We used a machine-learned model to estimate what the named method would give for every value below; these are not calculations or measurements. Some random noise has been added.

The estimated r2SCAN value of the interface segregation energy (referenced to the dopant inside the semiconductor, negative if the best interface site attracts it) for a single Cl interstitial at the junction of Ca0.8Ge0.2O1.2 and SiGe (100) (remark: an idealized interface; a learned potential made the glass) is -6.0 eV.
For one Na atom in an interstitial position at the Al0.5Ca0.5O0.91N0.23/Si3Ge (001) interface (remark: an idealized interface; a learned potential made the glass), the estimated r2SCAN interfacial segregation energy (energy at the preferred interface site, taking the semiconductor interior as zero) is -1.90 eV.
For Bi on the Si sublattice at the interface of HfGe2 on Si (100) (remark: an idealized interface), the interfacial segregation energy expected from estimated r2SCAN is -0.9 eV.
Checked the estimated r2SCAN bulk-to-interface transfer energy (dopant energy at the best interface site minus that in the semiconductor) for an interface between ScPt3 (relaxed from COD 1523300) and Si (100) containing Al on the Si sublattice (remark: an idealized interface) and got about -1.9 eV.
The segregation energy per dopant atom obtained with estimated r2SCAN for the Fe_i defect at the Nb3Pt (relaxed from COD 1538015)/Si (100) interface (remark: an idealized interface) is -2.34 eV.
The estimated r2SCAN result for the segregation energy (final minus initial energy as the dopant leaves the semiconductor interior for the best interface site) of the O_i defect at the boundary between Si (111) and a film of W5Si3 (W5Si3 type) (remark: an idealized interface) is -0.9 eV.
Going by estimated r2SCAN, the best-site segregation energy for an extra Nb atom between lattice sites at the interface that Si (110) forms with PdSn3 (remark: an idealized interface) should be about -1.51 eV.
The estimated r2SCAN data give the interfacial segregation energy for a single N atom replacing Si at the buried interface of Ti2Pd3 (relaxed from COD 1522188)-covered Si (100) (remark: an idealized interface) as -2.6 eV.
The estimated r2SCAN result for the segregation energy (best interface site versus semiconductor bulk, negative values favour pile-up) of an extra Cl atom between lattice sites where HfGa2 meets Ge (100) (remark: an idealized interface) is about -2.2 eV.
With estimated r2SCAN, the minimum segregation energy (interface minus semiconductor interior, at the most favourable site) for the Zr interstitial at the junction of PtGe (MnP type) and Si (111) (remark: an idealized interface) is -2.25 eV.
Based on estimated r2SCAN, the best-site segregation energy for an extra Au atom between lattice sites at the interface between V3B2 and Si (111) (remark: an idealized interface) is estimated at -2.96 eV.
According to estimated r2SCAN, the segregation energy per atom (most stable interface position minus a position inside the semiconductor) for one Cl atom in an interstitial position where La5Si3 meets Si (100) (remark: an idealized interface) equals -5.17 eV.
